Rough figures, taken from calculations and perturbed at random

Calculations on an oxygen vacancy defect complexed with a fluorine-on-oxygen substitution in θ-aluminum oxide with approximate HSE06 yield a transition level ε(+/0) measured from the VBM of 5.93 eV.

With approximate HSE06, we obtain for Si on In's site next to interstitial O in bixbyite In2O3 [Ia-3] a transition level ε(3+/2+) measured from the VBM of 0.54 eV.

With approximate HSE06, we obtain for C on Si's site next to interstitial H in 4H-SiC [P63mc] a transition level ε(0/-) measured from the VBM of 2.74 eV.

Calculations on a substitutional tin atom complexed with a substitutional platinum atom in c-silicon with approximate HSE06 yield a transition level ε(2+/+) measured from the VBM of -0.46 eV.